Surrogate-model predictions

hexagonal Mg(10-11) on perovskite CaSnO3(001)
functional: ML-predicted r2SCAN+rVV10
remark: this method failed a lab check: work of separation
ideal work of separation (W_sep): 3.1 J/m²